Estimates, from a fitted model

Table. ML-estimated highest zone-centre phonon frequency [cm⁻¹].
SrBr2O6 | 830
Cu₃KS₃Br | 350
K₂IrI₆ | 190
Eu(BrO3)2 | 860
Nb₄Pt₃Se₁₆ | 290
La0.97Eu0.03H3O3 (P63/m) | 3700
Ba₃Ho₆Al₂ZnTe₁₆ | 260
In₁.₈₅Cu₀.₁Se₂.₉ | 240
TiSmBrO₃ | 780
Cs₂NiF₆ (cesium hexafluoronickelate(IV)) | 610
Fe₂AsHO₅ | 2000
P₂CoO₄ | 1100
LiB₂O₃ | 1600
AgGdO₂ | 580
Ce₃N₄ | 640
Nd4Hf3Si3Se18 | 410